Approximate values: calculated results with some random noise added.

Next is F-43m InP(110) on Pnma LaYO3(100), where approximate r2SCAN+rVV10 with HSE06 band edges puts the valence band lineup (InP measured from LaYO₃) at 2.17 eV.
Using approximate r2SCAN+rVV10, we find that the W_sep for P-1 Fe3Al2Si3(001) on R3m InSe(0001) is 0.35 J/m^2.
Evaluating the conduction band lineup (CdS measured from In₀.₆₈₇₅Ga₀.₃₁₂₅P₀.₉₃₇₅Sb₀.₀₆₂₅) for the junction between In₀.₆₈₇₅Ga₀.₃₁₂₅P₀.₉₃₇₅Sb₀.₀₆₂₅ and CdS on a (110) CdS substrate (remark: this method failed a lab check: barrier for electrons) with approximate HSE06 + spin-orbit coupling gives about -0.4 eV.
We report the approximate HSE06 hybrid DFT (+2/0) transition level above the valence band for substitutional bismuth adjacent to substitutional arsenic in Ge as 0.01 eV.
Note that the approximate HSE06 hybrid DFT complex binding energy (energy released on pairing) for neutral pair from neutral constituents for hydrogen at an interstitial site adjacent to magnesium replacing zinc in ZnGaInO₄ (#10, alloy with ordered site occupancy) is 0.69 eV.
Using approximate HSE06 + spin-orbit coupling, we find that the conduction band lineup (In₀.₀₆₂₅Ga₀.₉₃₇₅Sb measured from InAs₀.₆₂₅Sb₀.₃₇₅) for the junction between InAsSb (Sb content 37.5%) and InGaSb (In content 6.25%) on a (001) GaSb substrate (remark: a layer has next to no gap) is about 0.7 eV.
With approximate HSE06 hybrid DFT, the (+4/+2) transition level above the valence band for nitrogen replacing oxygen adjacent to aluminum replacing magnesium in MgO (remark: Al_Mg–N_O(+4) may not be converged) is about 0.3 eV.
With the approximate r2SCAN meta-GGA functional, the relative energy of the most stable configuration found at 4.7 Å separation (q = 0, closest pair set to zero) for tellurium replacing arsenic adjacent to magnesium replacing gallium in GaAs works out to about 0.1 eV.
